K4ZnAs2 (R-3m) by ML-r2SCAN shifted to the HSE06 gap => refractive index at 589 nm 2.70
BaGaGe2As3 (P21/m) by ML-r2SCAN+rVV10 shifted to the HSE06 gap => refractive index at 589 nm 4.30
PbSc2AsO6 (P1) by ML-r2SCAN+U shifted to the HSE06 gap => refractive index at 589 nm 2.28
Sr2LuWO6 (C2/m) by ML-r2SCAN+U shifted to the HSE06 gap => refractive index at 589 nm 2.20
cubic Fr2CsFeF6 (No. 225) by ML-r2SCAN+U shifted to the HSE06 gap => refractive index at 589 nm 1.55
cubic Cs2ZnTe (No. 225) by ML-r2SCAN shifted to the HSE06 gap+SOC => refractive index at 589 nm 2.82
orthorhombic Sr2ScAl2FeCu3O11 (No. 21) by ML-r2SCAN+U shifted to the HSE06 gap => refractive index at 589 nm 2.05
monoclinic Rb4AgAuAs2 (No. 12) by ML-r2SCAN+rVV10 shifted to the HSE06 gap => refractive index at 589 nm 3.20
orthorhombic RhIO2F2 (No. 63) by ML-r2SCAN+rVV10 shifted to the HSE06 gap => refractive index at 589 nm 2.33
Ca2CoNbO6 (Cmc21) by ML-r2SCAN+U+rVV10 shifted to the HSE06 gap => refractive index at 589 nm 2.10
monoclinic Ca4InO(BO3)3 (No. 8) by ML-r2SCAN shifted to the HSE06 gap => refractive index at 589 nm 1.73
NaClO3 (P213) by ML-r2SCAN shifted to the HSE06 gap => refractive index at 589 nm 1.61
BaSn2O5 (Cmmm) by ML-r2SCAN shifted to the HSE06 gap => refractive index at 589 nm 1.98
monoclinic RbTlF2 (No. 12) by ML-r2SCAN shifted to the HSE06 gap => refractive index at 589 nm 1.75
orthorhombic Lu4HfO8 (No. 63) by ML-r2SCAN shifted to the HSE06 gap => refractive index at 589 nm 1.97
triclinic C9H7ClO (No. 2) by ML-r2SCAN+rVV10 shifted to the HSE06 gap => refractive index at 589 nm 1.91
monoclinic Sn3Hg4Br8N2O6 (No. 10) by ML-r2SCAN+rVV10 shifted to the HSE06 gap => refractive index at 589 nm 2.17
monoclinic Sr2La3YAg2Se9 (No. 11) by ML-r2SCAN shifted to the HSE06 gap => refractive index at 589 nm 2.82
tetragonal KMgZn3Sb2As (No. 123) by ML-r2SCAN+rVV10 shifted to the HSE06 gap => refractive index at 589 nm 4.14
tetragonal LaCrO4 (No. 141) by ML-r2SCAN+U shifted to the HSE06 gap => refractive index at 589 nm 2.14
triclinic CsBi2Br7 (No. 2) by ML-r2SCAN+rVV10 shifted to the HSE06 gap => refractive index at 589 nm 2.26
monoclinic CsKAs2S4 (No. 5) by ML-r2SCAN+rVV10 shifted to the HSE06 gap => refractive index at 589 nm 2.36
Cu2XeF10 (P-1) by ML-r2SCAN+U+rVV10 shifted to the HSE06 gap => refractive index at 589 nm 1.72
Mn4Si7 (P-4c2) by ML-r2SCAN shifted to the HSE06 gap => refractive index at 589 nm 5.39
monoclinic CuPbO2 (No. 10) by ML-r2SCAN shifted to the HSE06 gap => refractive index at 589 nm 2.73
triclinic Hf16H28CoN2O10S4 (No. 2) by ML-r2SCAN+rVV10 shifted to the HSE06 gap => refractive index at 589 nm 2.67
triclinic TiSiOF6 (No. 1) by ML-r2SCAN+U shifted to the HSE06 gap => refractive index at 589 nm 1.54
farringtonite-type MgCo2(PO4)2 by ML-r2SCAN+U shifted to the HSE06 gap => refractive index at 589 nm 1.66
triclinic Cs2LiNbS4 (No. 2) by ML-r2SCAN+rVV10 shifted to the HSE06 gap => refractive index at 589 nm 2.18
monoclinic Li(H3PO4)(H2PO4) (No. 14) by ML-r2SCAN shifted to the HSE06 gap => refractive index at 589 nm 1.51
tetragonal TaV2O6 (No. 136) by ML-r2SCAN+U shifted to the HSE06 gap => refractive index at 589 nm 2.23
Fr3HfTaSe2S4 (C2/c) by ML-r2SCAN+rVV10 shifted to the HSE06 gap => refractive index at 589 nm 2.49